Output of a DFT surrogate (not simulated directly)

Crystal	Symmetry	System	Theory	E_form [eV]
Mg₄YCa₂Si₄	Immm	neutral missing calcium atom, Ca-rich conditions	ML-DFT-r2SCAN	2.37
Sn₁₃Pd₄Ba₃	Pm-3n	neutral missing palladium atom, Pd-rich conditions	ML-DFT-r2SCAN	1.90
PtV₃Zr₂	P6₃/mmc	neutral missing zirconium atom, Zr-rich conditions	ML-DFT-r2SCAN	4.04
Co₄Th₃Ca₃As₈	I4/mmm	neutral missing calcium atom, Ca-rich conditions	ML-DFT-r2SCAN	3.31